Within ML-r2SCAN and r2SCAN+rVV10, K2PdBr6 in Fm-3m is found to have an electronic contribution to the dielectric constant of 5.25.
the junction between SrSnO3 and LaxBi1−xInO3 (x = 0.5) on a (001) CaHf0.5Sn0.5O3 substrate was studied in an ML model of a dielectric-dependent hybrid with spin–orbit coupling (remark: this method failed a lab check), where its valence band lineup (SrSnO3 measured from La0.5Bi0.5InO3) equals -1.53 eV.